the HfSiS/1L WSi2N4 contact was studied in ML-r²SCAN+rVV10 with HSE06 band edges (remark: this method failed a lab check), where its electron Schottky barrier equals 1.84 eV. Within ML-r²SCAN with HSE06 band edges, Ba on Sr's site in Sr2ZnO3 (Pnma) (remark: further charges may be stable) is found to have a (1+/0) thermodynamic transition level above the valence band edge of 0.51 eV. Within ML-optB86b-vdW, the rhombohedral CuMnTeS(11-20) surface (No. 160) is found to have an E_vac − E_F of 5.24 eV. the monoclinic Ag2Cr2GeS6(20-1) surface (No. 12) (from the bulk band edges) was studied in ML-r2SCAN meta-GGA, where its IP equals 6.02 eV. the YGe/O-terminated diamond(001) metal-semiconductor junction was studied in ML-r2SCAN meta-GGA, where its energy per unit interface area equals -5.22 J m-2. Within ML-r2SCAN meta-GGA, the orthorhombic NaGe2N3(010) surface (No. 36) is found to have a surface energy γ of 1.46 J m-2. the monoclinic WCo6(010) surface (No. 12) was studied in ML-r2SCAN meta-GGA, where its ΔE_H* (r2SCAN) equals -0.77 eV. Within ML-r2SCAN meta-GGA, the (10-12) surface of Ca6TiBiSb (P-3m1) is found to have an E_vac − E_F of 2.73 eV. Within ML-r²SCAN+rVV10, monoclinic NaLiInBr3 (No. 11) is found to have a hole effective mass of 2.63 m_0. Within ML-r2SCAN meta-GGA, triclinic LiSi4B4As2P6At (No. 1) is found to have an ε_∞ (r2SCAN) of 9.4. Pm-3m RbAu(100) on R-3c Al2O3(0001) was studied in ML-r²SCAN+rVV10 with HSE06 band edges, where its ΔE_v (RbAu relative to Al2O3) equals 3.14 eV. Within ML-r2SCAN meta-GGA, lanthanum in platinum at 700 K is found to have a segregation free energy at grain boundaries (ΔF_seg) of -1.38 eV. the Hg0.1875Zn0.25Cd0.4375Mg0.125Te/CdxMg1−xTe (x = 0.5625) interface on MgTe(110) was studied in ML-HSE06+SOC (remark: this method failed a lab check), where its ΔE_c (Cd0.5625Mg0.4375Te relative to Hg0.1875Zn0.25Cd0.4375Mg0.125Te) equals 0.53 eV. Within an ML model of a learned potential, amorphous La23Te5Si4S68 is found to have a density (d) of 4.36 g/cm^3. the AlxGa1−xSb (x = 0.6875)/InxAl1−xSb (x = 0.125) interface on InAs0.156P0.844(001) was studied in ML-HSE06+SOC (remark: this method failed a lab check), where its ΔE_c (In0.125Al0.875Sb relative to Al0.6875Ga0.3125Sb) equals -0.09 eV. monoclinic InBS2 (No. 15) was studied in ML-r²SCAN and r²SCAN+rVV10, where its high-frequency dielectric constant ε_∞ equals 7.21. Within an ML model of the study of adsorption in HSE06+D4 (starting from r²SCAN's structures), the (112) surface of U2PtC2 (I4/mmm) is found to have an O adsorption energy (HSE06+D4) of -2.12 eV. Cs and Cu on each other's sites in Cs5Cu (Cmmm) (charge: 0) was studied in ML-r2SCAN meta-GGA, where its antisite pair formation energy (nearby sites) equals 0.65 eV. Within ML-r2SCAN meta-GGA, monoclinic V2Be8Ag (No. 12) is found to have an estimated electronic band gap of 0.00 eV. the rhombohedral ZnPd(BO3)2(14-50) surface (No. 148) was studied in ML-RPBE, where its RPBE adsorption energy of H equals -1.75 eV. the Al2O3/Ni3W interface was studied in ML-r2SCAN meta-GGA (remark: a learned potential made the glass; this method failed a lab check), where its effective work function (EWF) equals 4.34 eV. Within an ML model of the study of adsorption in HSE06+D4 (starting from r²SCAN's structures), the monoclinic SrLaN4(001) surface (No. 5) is found to have an O adsorption energy (HSE06+D4) of -0.25 eV. the Cu(001)/Mo-terminated MoC(0001) interface was studied in ML-r²SCAN+rVV10 (remark: this method failed a lab check), where its work of separation equals 4.02 J m-2. amorphous 22.7In2O3–44.2SnO2–23.3ZnO–9.8HfO2 (mol%) was studied in ML-r²SCAN+rVV10 (remark: a learned potential made the glass), where its mass per unit volume equals 6.85 g/cm^3. Within ML-r2SCAN meta-GGA, ErMn6Sn6 (P6/mmm) is found to have a Drude plasma frequency of 3.19 eV. Within ML-r2SCAN meta-GGA, LiB2CN (Pnma) is found to have a high-frequency dielectric constant ε_∞ of 6.66. Within ML-r2SCAN meta-GGA, the orthorhombic NbRhAs(011) surface (No. 62) is found to have an E_vac − E_F of 4.25 eV. Within ML-r²SCAN+rVV10 with HSE06 band edges, the Sb(0001)/Ca-terminated CaZrO3(010) interface is found to have an electron Schottky barrier of 3.28 eV. the PtAl2/InAlAs2(001) metal-semiconductor junction was studied in ML-r2SCAN meta-GGA, where its energy per unit interface area equals 0.94 J m-2. monoclinic Rb3Na2AuSb2 (No. 7) was studied in ML-HSE06 hybrid DFT, where its estimated electronic band gap equals 1.34 eV. Within ML-r2SCAN meta-GGA, a single Al ↔ Rb site swap in triclinic CsRb2Sc2AlF12 (No. 2) (charge: 0) is found to have an antisite pair formation energy (nearby sites) of 3.85 eV. Within ML-r²SCAN+rVV10, amorphous Ta71O29 (mass density 2.341 g cm⁻³) (remark: a learned potential made the glass) is found to have a formation energy of -0.85 eV per atom.